Neural-network predictions.

Co$_2$TiSnO$_6$ (space group Pmn2$_1$, #31) / ML-r2SCAN+U+rVV10 / net magnetic moment: 0.000 μB/atom
Tl$_2$SeBr$_2$F$_4$ (space group I4/mmm, #139) / ML-r2SCAN + spin-orbit coupling / valence spin splitting: 0.00 meV
Sr$_5$Mg$_3$ (space group P4/mmm, #123) / ML-r2SCAN meta-GGA / states at Fermi level: 1.00 per eV per atom
MgGa$_3$ (space group I4/mmm, #139) / ML-r2SCAN meta-GGA / rms Fermi velocity: 13.9 ×10⁵ m/s